Estimates for ideal, clean interfaces

crystal; method; remark; work of separation [J/m²]
oP10-CrB4(001) grown on α-Ti3SiC2(0001); surrogate r2SCAN+rVV10; -; 5.2
tetragonal TiSb2(110) grown on orthorhombic Ag3Sn(001); surrogate r2SCAN+rVV10; -; 1.8
cubic Ir(111) grown on NiAs-type RhTe(10-10); surrogate r2SCAN+rVV10; -; 2.3
hexagonal NbN(10-12) grown on face-centered cubic Rh(100); surrogate r2SCAN+rVV10; -; 5.1
Cmcm TaB(111) on P6/mmm TaB2(0001); surrogate r2SCAN+rVV10; -; 5.5
hexagonal NbN(10-11) grown on monoclinic Ni3Sn4(20-1); surrogate r2SCAN+rVV10; -; 2.9
tetragonal Zr9S2(001) grown on cubic NaF(100); surrogate r2SCAN+rVV10; this method failed a lab check: work of separation; 0.7
tetragonal CoPt(001) grown on cubic TmAu(110); surrogate r2SCAN+rVV10; -; 3.8
α-NaFeO2-type KBiS2(10-14) grown on orthorhombic ThSe2(101); surrogate r2SCAN+rVV10; -; 0.5
cubic Si(110) grown on tetragonal ScVO4(101); surrogate r2SCAN+rVV10; -; 1
AgMg(110) on Ta2C(0001) (anti-CdI2 structure); surrogate r2SCAN+rVV10; this method has passed no lab check, and failed one on pairs that react; 3.3
cubic Laves phase YRh2(111) grown on cubic VH2(111); surrogate r2SCAN+rVV10; -; 2.6
P21212 Pd7Se4(010) on F-43m LiZnN(100); surrogate r2SCAN+rVV10; this method failed a lab check: work of separation; 1.9
Ca(001)/Si-terminated RuSi(111) (caesium chloride type) interface; surrogate r2SCAN+rVV10; this method has passed no lab check, and failed one on pairs that react; 2.9
Fm-3m NaI(100) on Pnma BiF3(010); surrogate r2SCAN+rVV10; -; 0.3
tetragonal TaO2(100) grown on trigonal BaMg2Sb2(0001); surrogate r2SCAN+rVV10; this method failed a lab check: work of separation; 1